Machine-learning estimates, not calculations

## tetragonal SnO2 (100) on top of cubic BeTe (110)
ML-r2SCAN+rVV10 results
interfacial work of separation: 1.06 J m-2

## R-3m MoB2(10-14) on P21/m HfTe3(001)
ML-r2SCAN+rVV10 results
interfacial work of separation: 1.29 J m-2

## F-43m CdTe(110) on F-43m BP(111)B
ML-r2SCAN+rVV10 results
interfacial work of separation: 0.76 J m-2

## cubic HfC (100) on top of cubic YSe (100)
ML-r2SCAN+rVV10 results
interfacial work of separation: 1.13 J m-2

## monoclinic Ni3Sn4 (001) on top of tetragonal WSi2 (001)
ML-r2SCAN+rVV10 results
interfacial work of separation: 2.42 J m-2

## cubic ZnAl2O4 (100) on top of tetragonal ZnSiAs2 (100)
ML-r2SCAN+rVV10 results
interfacial work of separation: 1.11 J m-2

## Fm-3m ZrN(100) on P6/mmm YbSi2(11-21)
ML-r2SCAN+rVV10 results
interfacial work of separation: 1.69 J m-2

## hexagonal MoP (10-10) on top of cubic LuIr2 (100)
ML-r2SCAN+rVV10 results
interfacial work of separation: 3.81 J m-2

## cubic TlCl (110) on top of cubic SrO (100)
ML-r2SCAN+rVV10 results
interfacial work of separation: 0.61 J m-2

## cubic NdPt2 (100) on top of cubic FeCo (110)
ML-r2SCAN+rVV10 results
interfacial work of separation: 3.45 J m-2

## orthorhombic Ni2Si (101) on top of orthorhombic PdGe (101)
ML-r2SCAN+rVV10 results
interfacial work of separation: 3.36 J m-2

## Pmmn Cu3Sn(100) on Pnnm FeP2(010)
ML-r2SCAN+rVV10 results
remark: this method failed a lab check: work of separation
interfacial work of separation: 2.36 J m-2